Properties predicted by machine learning for real and hypothetical materials:

ordered ZnZr<sub>0.5</sub>Ti<sub>0.5</sub>N<sub>2</sub> (P2/m) by ML-HSE06 -> estimated VBM–CBM gap 1.70 eV